Rough figures, taken from calculations and perturbed at random

We ran approximate DFT-HSE06 on a F_O-Si_Hf pair in orthorhombic HfO2 in Pca2_1 and found that its complex binding energy for (F_O–Si_Hf)′ formed from F_O^{•} + Si_Hf′′ (energy cost of separating the pair) is 0.99 eV.
When C on O's site next to Li on Ga's site in beta-Ga2O3 in C2/m is calculated with approximate DFT-HSE06 (remark: C_O–Li_Ga(+4) has rearranged away from the named sites), the complex binding energy for (C_O–Li_Ga)^{••••} formed from C_O^{••••} + Li_Ga^{×} (energy cost of separating the pair) is 6.89 eV.
When Be on Ga's site next to interstitial H in wurtzite GaN in P63mc is calculated with approximate DFT-HSE06, the complex binding energy for EF at the CBM (energy cost of separating the pair) is 1.28 eV.
When a Be_Si-Ti_Si pair in 4H-SiC is calculated with approximate DFT-HSE06, the complex binding energy for (Be_Si–Ti_Si)′′ formed from Be_Si′′ + Ti_Si^{×} (energy cost of separating the pair) is 0.78 eV.
When a Ga_Zr-Mg_Zr pair in baddeleyite (ZrO2) is calculated with approximate DFT-HSE06 (remark: the host may rearrange around Ga_Zr–Mg_Zr(-1)), the complex binding energy for (Ga_Zr–Mg_Zr)′ formed from Ga_Zr′ + Mg_Zr^{×} (energy cost of separating the pair) is 1.14 eV.